ML estimates for materials that may not exist (not simulated directly).

With ML-r2SCAN+rVV10, we obtain for amorphous Hf93La7 oxynitride with 71% N (remark: a learned potential made the glass) a formation energy per atom (E$_{form}$) of -2.30 eV atom⁻¹. Calculations on amorphous K45Zn39P16 oxide with ML-r2SCAN+rVV10 (remark: a learned potential made the glass) yield a formation energy per atom (E$_{form}$) of -2.06 eV atom⁻¹. With ML-r2SCAN+rVV10, we obtain for amorphous HfSiON (34.6 at.% Hf, 3.8 at.% Si, 30.8 at.% O and 30.8 at.% N) (remark: a learned potential made the glass) a formation energy per atom (E$_{form}$) of -2.62 eV atom⁻¹. Calculations on amorphous yttrium magnesium oxide (Mg/(Y+Mg) = 0.32) with ML-r2SCAN+rVV10 (remark: a learned potential made the glass) yield a formation energy per atom (E$_{form}$) of -3.53 eV atom⁻¹. Calculations on amorphous Ge–Sb–Se (32 at.% Ge, 34 at.% Sb and 34 at.% Se) with ML-r2SCAN+rVV10 (remark: a learned potential made the glass) yield a formation energy per atom (E$_{form}$) of -0.02 eV atom⁻¹. Calculations on amorphous barium aluminum silicon zirconium oxide (Al/(Ba+Al+Si+Zr) = 0.25, Si/(Ba+Al+Si+Zr) = 0.25, Zr/(Ba+Al+Si+Zr) = 0.23) with ML-r2SCAN+rVV10 (remark: a learned potential made the glass) yield a formation energy per atom (E$_{form}$) of -3.32 eV atom⁻¹. Calculations on amorphous Cu75Al16P9 oxide with ML-r2SCAN+rVV10 (remark: a learned potential made the glass) yield a formation energy per atom (E$_{form}$) of -1.70 eV atom⁻¹. With ML-DFT (r2SCAN), we obtain for amorphous Fe–Co–Si–B (24 at.% Fe, 22 at.% Co, 30 at.% Si and 24 at.% B) (remark: a learned potential made the glass) a formation energy per atom (E$_{form}$) of -0.08 eV atom⁻¹. With ML-r2SCAN+rVV10, we obtain for amorphous gallium indium tin zinc oxide (In/(Ga+In+Sn+Zn) = 0.29, Sn/(Ga+In+Sn+Zn) = 0.27, Zn/(Ga+In+Sn+Zn) = 0.11) (remark: a learned potential made the glass) a formation energy per atom (E$_{form}$) of -1.83 eV atom⁻¹. With ML-r2SCAN+rVV10, we obtain for amorphous boron aluminum sodium strontium oxide (Al/(B+Al+Na+Sr) = 0.26, Na/(B+Al+Na+Sr) = 0.07, Sr/(B+Al+Na+Sr) = 0.03) (remark: a learned potential made the glass) a formation energy per atom (E$_{form}$) of -2.73 eV atom⁻¹. With ML-DFT (r2SCAN), we obtain for amorphous Nb65B24C11 (remark: a learned potential made the glass) a formation energy per atom (E$_{form}$) of -0.25 eV atom⁻¹. With ML-r2SCAN+rVV10, we obtain for amorphous As27Sn47Te12Si14 (remark: a learned potential made the glass) a formation energy per atom (E$_{form}$) of 0.05 eV atom⁻¹. With ML-r2SCAN+rVV10, we obtain for amorphous Mg68N32 oxide (remark: a learned potential made the glass) a formation energy per atom (E$_{form}$) of -2.34 eV atom⁻¹. With ML-r2SCAN+rVV10, we obtain for amorphous Si–As–Sb (17 at.% Si, 26 at.% As and 57 at.% Sb) (remark: a learned potential made the glass) a formation energy per atom (E$_{form}$) of 0.12 eV atom⁻¹. With ML-DFT (r2SCAN), we obtain for amorphous Co–W–Si (69 at.% Co, 11 at.% W and 20 at.% Si) (remark: a learned potential made the glass) a formation energy per atom (E$_{form}$) of -0.01 eV atom⁻¹. With ML-r2SCAN+rVV10, we obtain for amorphous silicon aluminum barium oxide (Al/(Si+Al+Ba) = 0.29, Ba/(Si+Al+Ba) = 0.12) (remark: a learned potential made the glass) a formation energy per atom (E$_{form}$) of -3.10 eV atom⁻¹.